Values estimated by a neural network for materials that may not exist (not first-principles results):

Within ML-r²SCAN, KZr5S8 (#129) is found to have a direction-averaged coefficient of linear thermal expansion (CLTE) at room temperature of 13.2 10⁻⁶/K.

A Cl_{S} center in Al2GaIrS4 (#198) was studied in ML-HSE06 (remark: further charges may be stable), where its (+1/0) charge transition level above the VBM equals 2.05 eV.

Within ML-r²SCAN+rVV10, the tetragonal titanium aluminide (110)/cubic ScPdSb(110) interface (remark: this method failed a lab check) is found to have a W_sep of 2.20 J/m².

the cubic potassium fluoride (100)/monoclinic zinc metasilicate (110) interface was studied in ML-r²SCAN+rVV10 with HSE06 band edges, where its band offset VBM(KF) − VBM(ZnSiO3) equals -0.67 eV.

A H_{i} center in Y3IrO6 (#148) was studied in an ML model of the study of a defect (r²SCAN, against HSE06's band edges) (remark: further charges may be stable), where its ΔH_f of the defect at E_F = E_VBM + E_g/2 in its most favorable growth limit equals 1.74 eV.

The (111) face of Sc2SnTe5 (#8) was studied in ML-r²SCAN+rVV10, where its surface energy γ equals 0.38 J/m².

Within ML-r²SCAN+rVV10, two-layer NbCoTe2 (remark: this method failed a lab check) is found to have a work of separation W_sep of 0.372 J/m².

CsLuMg7Al2S12 (#225) was studied in ML-r²SCAN, where its κ_L (avg., isotopically pure, 300 K, r2SCAN-BTE) equals 3.03 W/(m K).

In0.75Ga0.25As0.375P0.625/Zn0.1875Cd0.8125Se0.375Te0.625 on GaSb(110) was studied in ML-HSE06 with spin–orbit coupling (remark: this method failed a lab check), where its band offset CBM(Zn0.1875Cd0.8125Se0.375Te0.625) − CBM(In0.75Ga0.25As0.375P0.625) equals 0.68 eV.

Within ML-r²SCAN, MgHf(PO4)2 (#12) is found to have a m_e* of 1.54 mₑ.

Tl4Au6Se5 (#41) was studied in ML-r²SCAN+rVV10, where its K_0 equals 28.7 GPa.

Within ML-r²SCAN+rVV10, the orthorhombic zirconia(210)/tetragonal Ga2AsP(112) [zincblende (110)] interface, coincidence cell 2 (remark: this method failed a lab check) is found to have a W_sep of 1.05 J/m².

Ti2BS (#166) was studied in ML-r²SCAN, where its intraband plasma frequency equals 4.47 eV.

the Al0.75Ga0.25As0.25Sb0.75/In0.25Ga0.75As0.625Sb0.375 interface grown on GaSb(110) was studied in ML-HSE06 with spin–orbit coupling (remark: this method failed a lab check), where its band offset VBM(Al0.75Ga0.25As0.25Sb0.75) − VBM(In0.25Ga0.75As0.625Sb0.375) equals -0.19 eV.

The (100) face of Bi3Se4Cl (#12) was studied in ML-r²SCAN, where its ionization energy equals 6.01 eV.

The (11-3) face of BeInSiN3 (#9) was studied in ML-r²SCAN, where its surface energy γ equals 1.93 J/m².

Within ML-r²SCAN+rVV10 with HSE06 band edges, the cubic TmIn3(111)/cubic ScAuSn(110) interface (remark: this method failed a lab check; 4f levels left out) is found to have an n-type Schottky barrier height of 0.18 eV.

Within ML-r²SCAN+rVV10, Al0.55Ca0.17Mg0.17Si0.11O1.095N0.193 glass (remark: a learned potential made the glass) is found to have a tensile modulus of 125 GPa.

Within ML-HSE06, RbTlPdBr4 (#38) is found to have an estimated energy gap of 2.38 eV.

Within ML-r²SCAN with HSE06 band edges, a Hf_{i} center in SrHfN2 (#129) (remark: further charges may be stable) is found to have a (+1/0) charge transition level above the VBM of 2.51 eV.

Within ML-r²SCAN, MgAu8Al2 (#194) is found to have an estimated energy gap of 0.00 eV.

Within ML-r²SCAN and HSE06, Ba3Lu4O9 (#146) is found to have an electronic dielectric constant of 3.78.

the interface between Mo3Pt and a-HfO2 was studied in ML-r²SCAN (remark: a learned potential made the glass; this method failed a lab check), where its effective work function of the metal on the dielectric equals 4.03 eV.

InGa2YO6 (#12) was studied in ML-r²SCAN, where its shear modulus equals 60 GPa.

Tl5Sn10As3S22 (#1) was studied in ML-r²SCAN, where its r2SCAN electronic dielectric constant equals 7.22.

The (10-11) surface of Rb6O (P63/m) was studied in ML-r²SCAN, where its vacuum work function equals 1.96 eV.

ScNb3O8 (#115) was studied in ML-r²SCAN, where its shear modulus equals 69 GPa.

Within ML-HSE06, Ta3At2IO6 (#148) is found to have an estimated energy gap of 1.48 eV.

Within ML-BEEF-vdW, on RPBE's structures, the (01-13) face of In3Sb2 (#164) is found to have a BEEF-vdW-computed energy of adsorption for COOH of -0.02 eV.

Within ML-r²SCAN+rVV10, Sb and In on each other's sites in In4SbP3 (P-43m) (charge: 0) is found to have an E_f (close antisite pair) of 2.11 eV.

Within ML-r²SCAN, CuIn4As3TeBi (#44) is found to have a formation energy from the elements of -0.23 eV/atom.

Within ML-r²SCAN, the (201) face of Ga7C (#12) is found to have a vacuum work function of 4.26 eV.